Surrogate-model predictions for possibly hypothetical materials (not calculations):

ML-r2SCAN+U shifted to the HSE06 gap gives the barium gallium oxide BaGaO3 [Cmcm, orthorhombic] a photon energy hν at the 1 per micron onset of direct absorption of 4.1 eV.

ML-HSE06 predicts that the rubidium copper iron fluoride Rb2CuFeF7 [C2/c, monoclinic] has a high-frequency polarizability α_∞ of 12 Å³ per formula unit.